# ML estimates for possibly hypothetical materials (not calculations)

Calculations on AsTe2Zn3 in Imm2 with ML-r2SCAN+rVV10 yield an estimated SOC-corrected band gap of 0.00 eV.
With ML-DFT (r2SCAN), we obtain for Pt2Ru5V in P-4m2 an estimated SOC-corrected band gap of 0.00 eV.
Calculations on CaNb4O14Sr3 in Cm with ML-GW (G0W0 from r2SCAN) yield an estimated SOC-corrected band gap of 3.77 eV.
With ML-DFT (r2SCAN), we obtain for GaMg2Pt in P63/mmc an estimated SOC-corrected band gap of 0.00 eV.
With ML-DFT (r2SCAN), we obtain for Co3RhZr4 in R-3m an estimated SOC-corrected band gap of 0.00 eV.
Calculations on As4Sn3Ta6Te20 in C2/m with ML-r2SCAN+rVV10 yield an estimated SOC-corrected band gap of 0.00 eV.
With ML-r2SCAN+rVV10, we obtain for AgLa2Sb in P3m1 an estimated SOC-corrected band gap of 0.00 eV.
Calculations on pyrochlore La2O7Sn2 with ML-hybrid DFT (HSE06) yield an estimated SOC-corrected band gap of 4.50 eV.
Calculations on CuCrP2Se6 in P21/c with ML-hybrid DFT (HSE06) yield an estimated SOC-corrected band gap of 1.72 eV.
Calculations on I8In2Pb in C2/m with ML-r2SCAN+rVV10 yield an estimated SOC-corrected band gap of 1.93 eV.
Calculations on Mg4RuS5 in C2/m with ML-hybrid DFT (HSE06) yield an estimated SOC-corrected band gap of 1.96 eV.
Calculations on Ge7H17NO7S in P-1 with ML-hybrid DFT (HSE06) yield an estimated SOC-corrected band gap of 4.61 eV.
With ML-DFT (r2SCAN), we obtain for FeGa2LaPt4 in R-3m an estimated SOC-corrected band gap of 0.00 eV.
With ML-hybrid DFT (HSE06), we obtain for Na9BiMo3As9N in Cc an estimated SOC-corrected band gap of 1.12 eV.
Calculations on Co2PtSi in P63/mmc with ML-DFT (r2SCAN) yield an estimated SOC-corrected band gap of 0.00 eV.
With ML-hybrid DFT (HSE06), we obtain for Be2F8GdRb in C2/m an estimated SOC-corrected band gap of 8.43 eV.